Machine-learning estimates, not calculations

Crystal & Functional & Work of separation [J/m²] \\
\hline
cubic C(110) grown on orthorhombic NaAlF4(010) & estimated r2SCAN+rVV10 & 0.31 \\
cubic SnTe(110) grown on tetragonal CdZnTe2(112) [zincblende (110)] & estimated r2SCAN+rVV10 & 0.57 \\
ilmenite-type CaSnO3(01-12) grown on hexagonal GaN(10-10) & estimated r2SCAN+rVV10 & 1.29 \\
tetragonal BaSrTi2O6(100) [perovskite (110)] grown on tetragonal AlInP2(100) [zincblende (110)] & estimated r2SCAN+rVV10 & 1.69 \\